# Properties predicted by machine learning for possibly hypothetical materials

ML-DFT (r2SCAN) run on amorphous Zr76Zn24 oxide (remark: a learned potential made the glass) finished: low-frequency dielectric constant = 22.5
ML-DFT (r2SCAN) run on amorphous Al64Mg36 oxynitride with 50% N (remark: a learned potential made the glass) finished: low-frequency dielectric constant = 9.9
ML-DFT (r2SCAN) run on amorphous Si74B26 oxynitride with 48% N (remark: a learned potential made the glass) finished: low-frequency dielectric constant = 5.45
ML-DFT (r2SCAN) run on amorphous W57Si43 oxide (remark: a learned potential made the glass) finished: low-frequency dielectric constant = 7.03
ML-DFT (r2SCAN) run on amorphous gallium silicon hafnium oxynitride (Si/(Ga+Si+Hf) = 0.2, Hf/(Ga+Si+Hf) = 0.18, N/(N+O) = 0.38) (remark: a learned potential made the glass) finished: low-frequency dielectric constant = 12.9
ML-DFT (r2SCAN) run on a-Bi₀.₅₄Ta₀.₄₆O₁.₉₆ (remark: a learned potential made the glass) finished: low-frequency dielectric constant = 26.0
ML-DFT (r2SCAN) run on amorphous Ti75Nb18La7 oxide (remark: a learned potential made the glass) finished: low-frequency dielectric constant = 30.7
ML-DFT (r2SCAN) run on amorphous Ag oxynitride with 50% N (remark: a learned potential made the glass) finished: low-frequency dielectric constant = 19.5
ML-DFT (r2SCAN) run on amorphous hafnium lanthanum oxynitride (La/(Hf+La) = 0.43, N/(N+O) = 0.17) (remark: a learned potential made the glass) finished: low-frequency dielectric constant = 23.1
ML-DFT (r2SCAN) run on amorphous Al59Ba25Hf9Si7 oxynitride with 36% N (remark: a learned potential made the glass) finished: low-frequency dielectric constant = 11.8
ML-DFT (r2SCAN) run on a-Si₀.₆₇Mg₀.₁₇Al₀.₁₆O₁.₇₅ (remark: a learned potential made the glass) finished: low-frequency dielectric constant = 5.27
ML-DFT (r2SCAN) run on a-Se₀.₄₈Ga₀.₃₆Ge₀.₁₆ (remark: a learned potential made the glass) finished: low-frequency dielectric constant = 14.7
ML-DFT (r2SCAN) run on a-Ge₀.₆₇Zn₀.₃₃O₁.₆₇ (remark: a learned potential made the glass) finished: low-frequency dielectric constant = 9.0
ML-DFT (r2SCAN) run on a-La₀.₅₆P₀.₂₇Zr₀.₁₇O₁.₈₅ (remark: a learned potential made the glass) finished: low-frequency dielectric constant = 18.2
ML-DFT (r2SCAN) run on a-C₀.₄₈Al₀.₂₆N₀.₁₆O₀.₁ (2.547 g/cm3) (remark: a learned potential made the glass) finished: low-frequency dielectric constant = 10.5
ML-DFT (r2SCAN) run on amorphous niobium oxynitride (N/(N+O) = 0.48) (remark: a learned potential made the glass) finished: low-frequency dielectric constant = 32.5
ML-DFT (r2SCAN) run on a-Ti₀.₆₁B₀.₃₉O₁.₈ (remark: a learned potential made the glass) finished: low-frequency dielectric constant = 16.1
ML-DFT (r2SCAN) run on a-Ta₀.₆₄Si₀.₃₆O₂.₃₂ (remark: a learned potential made the glass) finished: low-frequency dielectric constant = 11.1
ML-DFT (r2SCAN) run on a-SnInGaOx (Sn:In:Ga = 51:37:12) (remark: a learned potential made the glass) finished: low-frequency dielectric constant = 15.0
ML-DFT (r2SCAN) run on a-Y₀.₅₁Si₀.₁₈Al₀.₁₆Ti₀.₁₅O₁.₆₆ (remark: a learned potential made the glass) finished: low-frequency dielectric constant = 15.0
ML-DFT (r2SCAN) run on a-Te₀.₆₂Ge₀.₂₁As₀.₁₇ (remark: a learned potential made the glass) finished: low-frequency dielectric constant = 24.0
ML-DFT (r2SCAN) run on amorphous Si80B15Al5 oxynitride with 72% N (remark: a learned potential made the glass) finished: low-frequency dielectric constant = 7.12
ML-DFT (r2SCAN) run on Co₀.₈₇Bi₀.₁₃ metallic glass (remark: a learned potential made the glass) finished: low-frequency dielectric constant = 15.8
ML-DFT (r2SCAN) run on amorphous La63Y28Co9 oxide (remark: a learned potential made the glass) finished: low-frequency dielectric constant = 23.4